Predictions of a model fitted to DFT for possibly hypothetical materials (not calculations)

Cs2KO6Os (space group P3, #143)
functional: ML-DFT (r2SCAN)
mean electron mass: 13.6 electron masses

Br10RhY6 (space group P-1, #2)
functional: ML-r2SCAN+rVV10
mean electron mass: 7.2 electron masses